Task: estimate the ML-r2SCAN result for SnPdSrSi₂ [I4mm, No. 107].
Answer: lowest of the three principal unscreened plasma energies 4.19 eV

Q: What does ML-r2SCAN give for Ti2CuIn [P2/m]?
A: The interband contribution to ε2 at 1.25 eV is 26.6.

Task: estimate the ML-r2SCAN result for ZnCuBi6RuO13 [P-1].
Answer: elastic tensor component C66 29.4 GPa

Task: estimate the ML-r2SCAN result for Re₂MoB [Cmcm, No. 63].
Answer: density of states at the Fermi level with spin-orbit coupling 0.461 per eV per atom